Wherever a method is named below, the value is a machine-learned estimate of what it would give, not a calculation or measurement. Some random noise has been added.

In surrogate r2SCAN, the bulk-to-interface transfer energy (dopant energy at the best interface site minus that in the semiconductor) associated with substitutional S on the Si site located at the Si(111)/Nb3Ge boundary (remark: an idealized interface) is about -2.18 eV.
The surrogate HSE06 prediction for the binding energy of a pair of adjacent defects in Ge (Fd-3m) comprising Mn substituting for Ge and the O_Ge substitutional defect (remark: all defects neutral) is 1.8 eV.
With surrogate HSE06, the pair binding energy (neutral charge states, negative if unbound) for Ni on a host lattice site with the H_i defect as its nearest neighbour in Ge is 1.5 eV.
Here the neutral-pair binding energy for the nearest-neighbour pair of substitutional S on the Ge site and substitutional Sn on the Ge site in Ge is given by surrogate HSE06 as 0.64 eV.
The value we adopt for the surrogate HSE06 pair binding energy of a single Zn atom replacing Ge adjacent to one Bi atom in place of a host Ge atom in Ge (remark: all defects neutral) is 1.55 eV.
[surrogate HSE06] The defect-pair binding energy (all species neutral, positive for attraction) for Mn at a site normally held by Te and Nb on the Te sublattice side by side in monolayer MoTe2 is 1.07 eV.
